Ag2Zn intermetallic (#139) / ML-r²SCAN / permittivity at 633 nm (ε2) 2.3
Hf6Zr2Zn5Ga5 (Pmma) / ML-r²SCAN / permittivity at 633 nm (ε2) 22.6
AsPdSe (#198) / ML-r²SCAN / permittivity at 633 nm (ε2) 15.9
MgIr2In4 intermetallic (#166) / ML-r²SCAN / permittivity at 633 nm (ε2) 14.5
Ca3Zn5 intermetallic (#194) / ML-r²SCAN / permittivity at 633 nm (ε2) 15.0
HfRh2Al intermetallic (#38) / ML-r²SCAN / permittivity at 633 nm (ε2) 17.6
MgLu2Nb9 intermetallic (#123) / ML-r²SCAN / permittivity at 633 nm (ε2) 21.0
Ti6PdAs2 (P-62m) / ML-r²SCAN / permittivity at 633 nm (ε2) 23.2
lithium scandium germanide LiSc3Ge3 (#2) / ML-r²SCAN / permittivity at 633 nm (ε2) 17.0
zirconium aluminum boride Zr5Al2B8 (#187) / ML-r²SCAN / permittivity at 633 nm (ε2) 21.1
HfZrSn2As4 (Immm) / ML-r²SCAN / permittivity at 633 nm (ε2) 23.3
silver palladium silicide Ag4Pd2Si (#139) / ML-r²SCAN / permittivity at 633 nm (ε2) 12.5
AuSbS (#198) / ML-r²SCAN / permittivity at 633 nm (ε2) 12.1
CoNiIrPd5 intermetallic (#55) / ML-r²SCAN / permittivity at 633 nm (ε2) 24.6
FeAuGe2 (P-3m1) / ML-r²SCAN / permittivity at 633 nm (ε2) 23.2
ruthenium arsenide RuAs (#123) / ML-r²SCAN / permittivity at 633 nm (ε2) 20.8